According to ML-r2SCAN+rVV10, a-Y0.64Ti0.25Nb0.11O1.73 (remark: a learned potential made the glass) has a formation energy per atom of -3.65 eV/atom.

At the ML-r2SCAN with HSE06 band edges level, Nb on Bi's site in Bi12SnO20 (I23) (in the growth that favours it most) (remark: further charges may be stable) shows a defect formation energy with E_F halfway between the VBM and CBM of 1.46 eV.

At the ML-r2SCAN+U and HSE06 level, KCoF3 (potassium cobalt fluoride) (#12) shows a static dielectric constant ε_0 of 6.9.

At the ML-r2SCAN level, Li2ReI6 (P-31m) shows an isotope-pure κ_ph at room temperature, averaged over directions (BTE, r2SCAN) of 0.88 W/m·K.

According to ML-r2SCAN+rVV10, Fr3PaSe4 (#65) has a bulk modulus B of 24.1 GPa.

According to ML-HSE06+SOC, the interface of Si1−xGex (x = 0.5) with Si1−xGex (x = 0.34375), coherently strained to (001)-oriented Ge (remark: this method failed a lab check) has a barrier height for holes going from Si0.5Ge0.5 to Si0.65625Ge0.34375 of 0.07 eV.

At the ML-r2SCAN level, Ba2Ag4AuAl3 (#115) shows a shear modulus μ of 13.9 GPa.

According to ML-r2SCAN+rVV10 with HSE06 band edges, Fm-3m Ag(100) on P-3m1 MgBr2(0001) (remark: this method failed a lab check) has a Schottky barrier Φ_n of 1.16 eV.

According to ML-r2SCAN+rVV10, a neutral Sc vacancy in Sc2SnS (Cmcm) (Sc-rich) has a formation energy of 1.89 eV.

At the ML-r2SCAN+D3 level, a-Se0.42Ge0.31Si0.27 (remark: a learned potential made the glass) shows a formation energy per atom of -0.12 eV/atom.

According to ML-r2SCAN and HSE06, Sr2Cu(OH)6 (P21/c) has a static dielectric constant ε_0 of 10.7.

At the ML-r2SCAN level, a-Sr0.52Bi0.48O1.24 (remark: a learned potential made the glass) shows a static relative permittivity of 15.7.